Machine-learning estimates, not calculations

## Fddd TiGe2(111) on Im-3m Ta(100)
surrogate r2SCAN+rVV10 results
work of separation: 4.05 J/m2

## Ca(001) on MoB(112) (α-MoB structure)
surrogate r2SCAN+rVV10 results
remark: this method has passed no lab check, and failed one on pairs that react
work of separation: 2.41 J/m2

## Au(110) grown on BaAg₂(121)
surrogate r2SCAN+rVV10 results
work of separation: 2.08 J/m2

## Fm-3m YB12(110) on R-3c PrAlO3(11-20)
surrogate r2SCAN+rVV10 results
remark: this method failed a lab check: work of separation
work of separation: 2.57 J/m2

## CuAl(001) grown on PbSe(100)
surrogate r2SCAN+rVV10 results
remark: this method failed a lab check: work of separation
work of separation: 1.25 J/m2

## YCo₅(112̄1) grown on Hf(0001)
surrogate r2SCAN+rVV10 results
work of separation: 4.45 J/m2

## Fm-3m Co2MnAl(110) on I4/mmm Ba2SnO4(001)
surrogate r2SCAN+rVV10 results
remark: this method failed a lab check: work of separation
work of separation: 0.97 J/m2

## BaAg₂(011) grown on ZrB₂(112̄0)
surrogate r2SCAN+rVV10 results
work of separation: 1.84 J/m2